{"formula": "LiMgV2TaC2O3", "sg": "R3m, no. 160", "xc": "ML-PBEsol", "intrinsic resistivity at 300 K [uOhm cm]": 63}
{"formula": "Rb4Pd2O", "sg": "P4/nmm, no. 129", "xc": "ML-PBEsol", "intrinsic resistivity at 300 K [uOhm cm]": 41.1}
{"formula": "Pt2CrIn", "sg": "P4/mmm, no. 123", "xc": "ML-r²SCAN", "intrinsic resistivity at 300 K [uOhm cm]": 22.2}
{"formula": "Nb4B", "sg": "Pmmm, no. 47", "xc": "ML-r²SCAN", "intrinsic resistivity at 300 K [uOhm cm]": 38.2}
{"formula": "LaTa9C5N6", "sg": "P-43n, no. 218", "xc": "ML-r²SCAN", "intrinsic resistivity at 300 K [uOhm cm]": 87}
{"formula": "Mg5AlSn4", "sg": "P4/mmm, no. 123", "xc": "ML-r²SCAN", "intrinsic resistivity at 300 K [uOhm cm]": 10.0}
{"formula": "Zr2BeB3", "sg": "P6/mmm, no. 191", "xc": "ML-r²SCAN", "intrinsic resistivity at 300 K [uOhm cm]": 10.2}
{"formula": "LaPt4Ge12", "sg": "Im-3", "xc": "ML-r²SCAN", "intrinsic resistivity at 300 K [uOhm cm]": 99}
{"formula": "ThNi", "sg": "Cmcm, no. 63", "xc": "ML-r²SCAN", "intrinsic resistivity at 300 K [uOhm cm]": 21.5}
{"formula": "Sn2ZrO", "sg": "Cmmm, no. 65", "xc": "ML-r²SCAN", "intrinsic resistivity at 300 K [uOhm cm]": 22.7}
{"formula": "Zr2Ni2Ir11", "sg": "Pmm2, no. 25", "xc": "ML-r²SCAN", "intrinsic resistivity at 300 K [uOhm cm]": 40.3}
{"formula": "Nb3Ga7RhW7", "sg": "Cmmm, no. 65", "xc": "ML-PBEsol+SOC", "intrinsic resistivity at 300 K [uOhm cm]": 51}
{"formula": "Ho2CdGe2", "sg": "P4/mbm, no. 127", "xc": "ML-r²SCAN", "intrinsic resistivity at 300 K [uOhm cm]": 38.4}
{"formula": "BaSrSc6Ti2Ru6Sb2", "sg": "P4mm, no. 99", "xc": "ML-r²SCAN", "intrinsic resistivity at 300 K [uOhm cm]": 29.4}
{"formula": "Sr4InSi", "sg": "C2/c, no. 15", "xc": "ML-r²SCAN", "intrinsic resistivity at 300 K [uOhm cm]": 95}
{"formula": "Ta5MnRe2Ru2W4", "sg": "P4mm, no. 99", "xc": "ML-r²SCAN", "intrinsic resistivity at 300 K [uOhm cm]": 11.9}
{"formula": "Ti6ZrN7", "sg": "R-3", "xc": "ML-r²SCAN", "intrinsic resistivity at 300 K [uOhm cm]": 24.9}
{"formula": "Ca3Al2Fe3B2P2", "sg": "P63/mmc, no. 194", "xc": "ML-r²SCAN", "intrinsic resistivity at 300 K [uOhm cm]": 67}
{"formula": "Ce7Sm7Hf2MgN16", "sg": "R-3m, no. 166", "xc": "ML-r²SCAN", "intrinsic resistivity at 300 K [uOhm cm]": 55}
{"formula": "Pa2PS2", "sg": "P-6m2", "xc": "ML-PBEsol", "intrinsic resistivity at 300 K [uOhm cm]": 90}
{"formula": "V2B2C", "sg": "R-3m, no. 166", "xc": "ML-PBEsol", "intrinsic resistivity at 300 K [uOhm cm]": 11.0}
{"formula": "MgTa2As3", "sg": "P-3m1, no. 164", "xc": "ML-r²SCAN", "intrinsic resistivity at 300 K [uOhm cm]": 96}
{"formula": "ZrV2N3", "sg": "P-3m1, no. 164", "xc": "ML-PBEsol", "intrinsic resistivity at 300 K [uOhm cm]": 72}
{"formula": "AgP", "sg": "Pnma", "xc": "ML-r²SCAN", "intrinsic resistivity at 300 K [uOhm cm]": 39.9}